formula	theory	remark	gravimetric density [g/cm^3]
amorphous Co44P49C7	ML-r2SCAN	a learned potential made the glass	5.78
Si₂₃B₁₀.₆Na₂.₉O₆₃.₄ glass	ML-r2SCAN+rVV10	a learned potential made the glass	2.14
glassy PdZrTa (atomic ratio Pd:Zr:Ta = 80:12:8)	ML-r2SCAN	a learned potential made the glass	10.29
Si₂₁.₇Hf₁₁.₇O₆₆.₇ glass	ML-r2SCAN+rVV10	a learned potential made the glass	4.40
Si–Al–O–N glass (25.8 at.% Si, 11.6 at.% Al, 50.1 at.% O and 12.5 at.% N)	ML-r2SCAN+rVV10	a learned potential made the glass	2.64
Mg₄₄.₉Zr₃.₄O₅₁.₇ glass	ML-r2SCAN+rVV10	a learned potential made the glass	3.18
amorphous Sn53W19Al16Hf12 oxide	ML-r2SCAN+rVV10	a learned potential made the glass	6.51
GeSbTe glass (atomic ratio Ge:Sb:Te = 30:8:62)	ML-r2SCAN+rVV10	a learned potential made the glass	5.56
Zn₃₅.₂Ga₇.₄Sn₃.₇O₅₃.₇ glass	ML-r2SCAN+rVV10	a learned potential made the glass	5.63
SnGeTeS glass (atomic ratio Sn:Ge:Te:S = 8:22:50:20)	ML-r2SCAN+rVV10	a learned potential made the glass	4.97
amorphous Al69Sr19Ti12 oxide	ML-r2SCAN+rVV10	a learned potential made the glass	3.44
amorphous Zr87La13 oxide	ML-r2SCAN+rVV10	a learned potential made the glass	5.62